Estimates for ideal, clean interfaces

a film of Pmmn Cu$_{3}$Sn(001) on R$\bar{3}$m Ge$_{4}$As$_{2}$Te$_{7}$(0001) was studied in ML-r2SCAN+rVV10 (remark: this method failed a lab check: work of separation), where its interface separation energy equals 0.5 J m-2.
a film of Imma BaAg$_{2}$(112) on F$\bar{4}$3m ZnS(110) was studied in ML-r2SCAN+rVV10 (remark: this method failed a lab check: work of separation), where its interface separation energy equals 0.83 J m-2.
Within ML-r2SCAN+rVV10, Pm-3m CoGa(110) on I-4 ZnIn2Se4(100) (remark: this method failed a lab check: work of separation) is found to have an interface separation energy of 0.79 J m-2.
Fm-3m Ir(111) on I4/mmm Ca4Sb2O(001) was studied in ML-r2SCAN+rVV10 (remark: this method failed a lab check: work of separation), where its interface separation energy equals 2.09 J m-2.
the CoAl(110)–A-type sesquioxide-type La$_{2}$O$_{3}$(0001) interface was studied in ML-r2SCAN+rVV10 (remark: this method failed a lab check: a work of adhesion's change between two substrates), where its work of interfacial separation per unit area equals 1.05 J m-2.
Within ML-r2SCAN+rVV10, P6/mmm YSi2(11-20) on P-3m1 Ac2O3(0001) (remark: this method failed a lab check: work of separation) is found to have an interface separation energy of 1.48 J m-2.
a film of P6$_{3}$/mmc TiSe(10$\bar{1}$0) on Fm$\bar{3}$m InTe(100) was studied in ML-r2SCAN+rVV10, where its interface separation energy equals 0.69 J m-2.
a film of P6/mmm La$_{10}$Si$_{8}$O$_{3}$(10$\bar{1}$0) on Pm$\bar{3}$m SrMnO$_{3}$(111) was studied in ML-r2SCAN+rVV10 (remark: this method failed a lab check: work of separation), where its interface separation energy equals 2.78 J m-2.
a film of I4/mcm SrS$_{2}$(001) on P$\bar{4}$m2 CdZnTe$_{2}$(100) [zincblende (110)] was studied in ML-r2SCAN+rVV10, where its interface separation energy equals 0.55 J m-2.
Fd-3m LaNi2(111) on Fm-3m Rh(111) was studied in ML-r2SCAN+rVV10, where its interface separation energy equals 3.58 J m-2.
a film of Fd$\bar{3}$m LaRu$_{2}$(110) on Fm$\bar{3}$m CaF$_{2}$(110) was studied in ML-r2SCAN+rVV10 (remark: this method failed a lab check: work of separation), where its interface separation energy equals 1.04 J m-2.
Within ML-r2SCAN+rVV10, a film of Pca2$_{1}$ PtGeSe(010) on Ima2 Ba$_{2}$In$_{2}$O$_{5}$(100) is found to have an interface separation energy of 1.46 J m-2.
P41212 SiO2(001) on Pnnm CaBr2(010) was studied in ML-r2SCAN+rVV10, where its interface separation energy equals 1.38 J m-2.
R-3m Sb(0001) on Pnma NiGe(001) was studied in ML-r2SCAN+rVV10, where its interface separation energy equals 1 J m-2.
Within ML-r2SCAN+rVV10, a film of P4/mmm CuAu(110) on Pm$\bar{3}$m PaIr$_{3}$(100) is found to have an interface separation energy of 3.41 J m-2.
a film of Pnma SrV$_{2}$O$_{6}$(001) on F$\bar{4}$3m AlSb(110) was studied in ML-r2SCAN+rVV10, where its interface separation energy equals 0.56 J m-2.
tetragonal Rb2CaH4(001) on top of rhombohedral barium hexafluorostannate (10-10) was studied in ML-r2SCAN+rVV10, where its interface separation energy equals 0.26 J m-2.
Within ML-r2SCAN+rVV10, Fm-3m Pt(110) on Fm-3m HoTe(100) is found to have an interface separation energy of 3.22 J m-2.
the La(111)–C-ended ζ-Fe2N-type W$_{2}$C(110) interface was studied in ML-r2SCAN+rVV10 (remark: this method has passed no lab check, and failed one on pairs that react), where its work of interfacial separation per unit area equals 3.42 J m-2.
Within ML-r2SCAN+rVV10, Fm-3m YH2(110) on P-3m1 PtTe2(0001) is found to have an interface separation energy of 1.29 J m-2.
P63/mmc Ti2InN(0001) on I4/mcm Ta2Ni(211) was studied in ML-r2SCAN+rVV10, where its interface separation energy equals 5.08 J m-2.
Within ML-r2SCAN+rVV10, a film of Cmcm ZrSi(010) on Fm$\bar{3}$m Ni(100) is found to have an interface separation energy of 4.07 J m-2.
Within ML-r2SCAN+rVV10, a film of Pm$\bar{3}$m HfRu(100) on P$\bar{3}$m1 Hf$_{2}$N$_{2}$S(01$\bar{1}$1) (remark: this method failed a lab check: work of separation) is found to have an interface separation energy of 2.43 J m-2.
P-3m1 Co2AlSi2(01-11) on Pnma LaGaO3(100) was studied in ML-r2SCAN+rVV10 (remark: this method failed a lab check: work of separation), where its interface separation energy equals 1.39 J m-2.